Approximate values from a learned model (not simulated directly).

ML-DFT-r2SCAN run on IrRu₂ReSi₆ (space group I4̄, #82) finished: mean lattice thermal conductivity with one isotope of each element at 300 K by the Boltzmann equation in r2SCAN = 6.8 W/(m K)
ML-r²SCAN+rVV10 run on monolayer InSe on Cd(0001) finished: unrelaxed work of separation = 0.37 J/m²